Rough figures, taken from calculations and perturbed at random

Calculations on Fe migration by the interstitial mechanism in ZnSe [F-43m] (zinc-blende, charge +1, unpaired electrons: 3) with approximate DFT (r2SCAN) (remark: The search reached its limit of time before it had tried every likely hop, so a lower path is likelier than usual) yield a 3D migration barrier of 0.44 eV.

Calculations on migration of the Co interstitial in zinc-blende gallium arsenide [F4̄3m, cubic] (1+ charge state, unpaired electrons: 2) with approximate DFT (r2SCAN) (remark: The search reached its limit of time before it had tried every likely hop, so a lower path is likelier than usual) yield a 3D migration barrier of 1.24 eV.

Calculations on Mn migration by the interstitial mechanism in TiO2 [P42/mnm] (rutile, charge +3, unpaired electrons: 4) with approximate DFT (r2SCAN) yield a migration energy along [0 0 1] of 0.44 eV.

With approximate DFT (r2SCAN), we obtain for migration of the Sn_La–V_La pair in hexagonal lanthanum oxide [P3̄m1, trigonal] (2- charge state) a barrier to migration along the (0 0 1) plane of 1.47 eV.